{"compound": "Mg2SnGe(SO4)6", "space_group": "R3, rhombohedral", "method": "ML-DFT (r2SCAN)", "bulk modulus K [GPa]": 54}
{"compound": "manganese molybdenum oxide (MnMoO4)", "space_group": "P2/c, monoclinic", "method": "ML-DFT (r2SCAN)", "bulk modulus K [GPa]": 131}